Properties predicted by machine learning for real and hypothetical materials (not first-principles results):

1. Ru(0001)/α-MoB-structured MoB(112) stack: ML-r²SCAN+rVV10 (remark: this method failed a lab check) work of separation 4.97 J m-2
2. orthorhombic cesium copper iron selenide (CsCuFe2Se4) (space group Ccc2): an ML model of a calculation of effective masses (r²SCAN on HSE06's structure, without spin-orbit coupling) direction-averaged hole mass 1.72 mₑ